# Neural-network predictions for known or invented materials

ML-r2SCAN+rVV10 run on C8H12Cl4N4S2La [P-1, no. 2] finished: distance to the next conduction band = 0.05 eV
ML-r2SCAN, of the electrons alone, at long wavelengths run on Bi3YGa4O12 [Fmm2] finished: refractive index = 2.27
ML-r2SCAN meta-GGA run on Ta5Ti9In4C9 [P63/mmc] (remark: probably metallic, and in good metals electrons carry most of the heat) finished: minimum lattice thermal conductivity = 1.35 W/(m K)
ML-r2SCAN shifted to the HSE06 gap run on Tl2Hg(GeO3)2 [R-3m, no. 166] finished: efficiency of an ideal solar cell 0.5 μm thick by direct absorption = 2.7 %
ML-r2SCAN+rVV10 run on TlAuTe [Pbca], at 300 K finished: four phonon percent of heat carrying phonons scattering = 18.0
ML-r2SCAN meta-GGA run on SrYNaTe2S [Cmcm] finished: universal anisotropy index = 0.243
ML-r2SCAN meta-GGA run on LaSc3Zn3CuPt5 [P-62m, no. 189] finished: width of hyperbolic range = 0.000 eV
ML-r2SCAN meta-GGA run on La2YGeO [P4/mmm, no. 123] finished: resistivity times mean free path = 14.4 ×10⁻¹⁶ Ω m²
ML-r2SCAN+U run on NiHf(AlO3)2 [P2/c, no. 13] finished: magnetisation = 0.002 T
ML-r2SCAN meta-GGA run on Sc2PdSi3 [P6/mmm] finished: elastic constant (C44) = 54.1 GPa
ML-r2SCAN meta-GGA run on Rh2ZnB2 [I4/mmm, no. 139] finished: least unscreened plasma energy over polarisations = 1.97 eV
ML-r2SCAN meta-GGA run on CaMnMo2O8 [I-4m2, no. 119], at 300 K finished: median free path (heat carriers) = 3.10 nm